{"compound": "ScNa2IO6", "space_group": "Fm-3m, cubic", "method": "ML-HSE06", "estimated band gap E_g [eV]": 4.2}
{"compound": "Ge (001) contacted by ZrNi2Ga", "method": "ML-r2SCAN with HSE06 band edges", "remark": "this method failed a lab check", "Schottky barrier Φ_n [eV]": 0.4}
{"compound": "Ag2MgSr8", "space_group": "C2/m, monoclinic", "method": "ML-r2SCAN", "estimated band gap E_g [eV]": 0.0}
{"compound": "W2Y5O12", "space_group": "C2/m, monoclinic", "system": "(1 1 -2) slab", "method": "ML-r2SCAN", "IP [eV]": 3.5}
{"compound": "Nd3Se2Cl5", "space_group": "P21/c", "method": "ML-r2SCAN+rVV10", "hole effective mass m_p* [m0]": 1.5}
{"compound": "Ga2AsP (110) contacted by HfMo2", "method": "ML-r2SCAN with HSE06 band edges", "remark": "this method failed a lab check", "Schottky barrier Φ_n [eV]": 0.9}
{"compound": "SnNb4Mg3O12", "space_group": "C2/m, monoclinic", "system": "(0 0 1) slab", "method": "ML-r2SCAN", "workfunction [eV]": 4.0}
{"compound": "Na3PO4", "space_group": "R3c, rhombohedral", "system": "(01-12) slab", "method": "ML-r2SCAN", "IP [eV]": 4.6}
{"compound": "Pd7Te3", "space_group": "C2/m", "system": "(001) surface", "method": "ML-r2SCAN", "workfunction [eV]": 4.6}
{"compound": "InGaAs (50% In)/GaAs0.375P0.3125Sb0.3125 heterojunction on a (110) CdSe0.75Te0.25 substrate", "method": "ML-HSE06 + SOC", "remark": "this method failed a lab check", "conduction-band offset (GaAs0.375P0.3125Sb0.3125 minus In0.5Ga0.5As) [eV]": 0.3}
{"compound": "Ga2CuO4", "space_group": "R-3, rhombohedral", "method": "ML-r2SCAN", "shear modulus G [GPa]": 34}
{"compound": "CaRbCl3", "space_group": "Pnma, orthorhombic", "system": "point defect La_Ca", "method": "ML-HSE06", "remark": "further charges may be stable", "(+1/0) level relative to the valence band maximum [eV]": 6.2}